Estimated by a model fitted to DFT

TaSi<sub>2</sub>(10-10) (P6<sub>4</sub>22) grown on Hf<sub>3</sub>Si<sub>2</sub>(111) (P4/mbm) | ML-r2SCAN+rVV10 | work of separation 3.7 J/m²
HfIr<sub>3</sub>(100) (Pm-3m) grown on SrHfO<sub>3</sub>(010) (Pnma) | ML-r2SCAN+rVV10 (remark: this method failed a lab check: work of separation) | work of separation 2.8 J/m²